Surrogate-model predictions for real and hypothetical materials:

According to ML-r2SCAN, CoGe2Rh9 [C222] has an intraband plasma frequency of 3.3 eV.

According to ML-r2SCAN, Ti6CuBPd4 [Cmmm] has an intraband plasma frequency of 3.1 eV.

According to ML-r2SCAN, SrCa2Zn4Pd4 [P-6m2] has an intraband plasma frequency of 4.6 eV.

According to ML-r2SCAN, Fe2Hf5N3 [R-3m] has an intraband plasma frequency of 2.6 eV.

At the ML-r2SCAN level, Y3V2Cr2In3Ir7Pt [P4mm] shows an intraband plasma frequency of 2.3 eV.

According to ML-r2SCAN, CrIn2Fe3Pd18 [Cm] has an intraband plasma frequency of 3.3 eV.

According to ML-r2SCAN, Ca3Pu2SbC6 [C2/m] has an intraband plasma frequency of 1.1 eV.

According to ML-r2SCAN, Ba5Ti2Al7BiSb2 [Imm2] has an intraband plasma frequency of 1.3 eV.